Rough figures, taken from calculations and perturbed at random

approximate r2SCAN predicts that the Ga interstitial, q = +1 in wurtzite BeO has a migration enthalpy (within the (0 0 1) plane) of 1.34 eV. approximate r2SCAN predicts that W_i in the +2 charge state in La2O3 (hexagonal) has a migration barrier (within the (0 0 1) plane) of 1.75 eV. approximate r2SCAN gives diffusing N interstitials, q = -1 in Ge (diamond-cubic) (remark: At the lowest form or the saddle a carrier is only weakly bound, and spreads over much of the supercell) a migration energy (in all three dimensions) of 0.66 eV. approximate HSE06 predicts that interstitial Cr with charge 0 in α-quartz SiO2 (unpaired electrons: 4) has a kinetic barrier to long-range diffusion (along [0 0 1]) of 0.67 eV. approximate r2SCAN predicts that Cu migration by the interstitial mechanism in C (Fd-3m) (diamond-cubic, charge 0, unpaired electrons: 1) has a migration barrier (in all three dimensions) of 0.04 eV. approximate HSE06 predicts that Ca interstitial, q = +2 in WSe2 (bulk 2H) (remark: r2SCAN's barrier changed by -0.26 eV from the smaller supercell to the larger, so it may not be converged in the cell's size) has a migration barrier (within the (0 0 1) plane) of 1.68 eV. approximate HSE06 gives Cl_O with a neighbouring V_O with charge +3 in TiO2 (rutile) a long-range migration barrier (in all three dimensions) of 1.97 eV. approximate r2SCAN gives sulfur migration by the interstitial mechanism in Y2O3 (Ia-3) (bixbyite, charge -2) (remark: In r2SCAN a form with the displaced host atom further from the guest, or the host further rearranged, lies up to 1.1 eV below the lowest compact form) a hopping barrier for long-range diffusion (in all three dimensions) of 1.04 eV. approximate HSE06 gives Sn on the Zr site paired with a Zr vacancy carrying total charge -4 in ZrO2 (monoclinic) a long-range migration barrier (along [0 0 1]) of 2.2 eV. approximate HSE06 gives Sn in interstitial configuration, q = +2 in LiTaO3 (R3c) (rhombohedral) a rate-limiting migration barrier (in all three dimensions) of 3.93 eV. approximate r2SCAN predicts that the interstitial Mg atom [+2] in GeO2 (α-quartz) has an activation energy for migration (along [0 0 1]) of 0.23 eV. approximate r2SCAN gives interstitial helium diffusion in ZnSe (F-43m) (zinc-blende, charge 0) a migration enthalpy (in all three dimensions) of 0.43 eV.